{"compound": "amorphous germanium-arsenic-tellurium (26 at.% Ge, 28 at.% As and 46 at.% Te)", "method": "ML-r2SCAN+D3", "remark": "a learned potential made the glass", "formation energy per atom (ΔE_f) [eV per atom]": 0.08}